# Estimates from a network trained on simulations (not simulated directly)

Task: estimate the ML-HSE06 hybrid DFT result for Mn₁₁GaSi₁₁BO₃₆ (P1, triclinic).
Answer: volume per atom 11.9 Å3/atom